Crystal  Symmetry  Case  Theory  Result
Sr2Al2O5  Cmce  -  ML-DFT-HSE06  estimated Eg 5.27 eV
InTiTaC2O10  Pnma  -  ML-DFT-r2SCAN  electronic dielectric constant 3.88
Mo5V2N8  P31m  (0001) facet  ML-DFT-r2SCAN  work function φ 6.57 eV
Ra3PdS6  P21/m  -  ML-DFT (LDA)  G 18.3 GPa